amorphous Sb15Ga2Se83
functional: ML-r²SCAN
remark: a learned potential made the glass
static dielectric constant: 14.3

amorphous Sb36In26Al24Sn14 oxide
functional: ML-r²SCAN
remark: a learned potential made the glass
static dielectric constant: 13.5

(La₀.₆₅Sc₀.₃₅)₂O₃ glass
functional: ML-r²SCAN
remark: a learned potential made the glass
static dielectric constant: 24.7

Al-Sr-P-O glass (cation ratio Al:Sr:P = 73:21:6)
functional: ML-r²SCAN
remark: a learned potential made the glass
static dielectric constant: 8.7

amorphous Te48Zr43Si9 oxide
functional: ML-r²SCAN
remark: a learned potential made the glass
static dielectric constant: 16.9

Ga-Ge-Zn-O glass (cation ratio Ga:Ge:Zn = 48:44:8)
functional: ML-r²SCAN
remark: a learned potential made the glass
static dielectric constant: 9.8

Zr-Mg-W-Ga-O glass (cation ratio Zr:Mg:W:Ga = 74:14:8:4)
functional: ML-r²SCAN
remark: a learned potential made the glass
static dielectric constant: 21.1

amorphous La39Ni28Y18Al15 oxide
functional: ML-r²SCAN
remark: a learned potential made the glass
static dielectric constant: 19.2